Source of all values: a machine-learned model estimating the named method's output, not calculations or measurements. Some random noise has been added.

The value we adopt for the surrogate HSE06 binding energy Eb (energy released on pairing) for neutral pair from neutral constituents of the P-Ni pair (P_Si–Ni_Si) in elemental silicon is 1.7 eV.
For a defect pair of the F interstitial and a Bi dopant on a Ge site in zincblende SiGe (ordered alloy), surrogate HSE06 gives the binding energy E_b (energy released on pairing) for neutral defects as 1.39 eV.
The value we adopt for the surrogate HSE06 pairing energy (neutral pair from neutral constituents, energy released on pairing) of La on Si's site next to interstitial Cr in zinc-blende SiGe (F-43m, an ordered alloy) is about 2.3 eV.
Modelling a substitutional Y atom neighboring a substitutional B atom in diamond cubic elemental silicon (No. 227) with surrogate HSE06, one finds that the complex binding energy for neutral defects (energy released on pairing) is 1.20 eV.
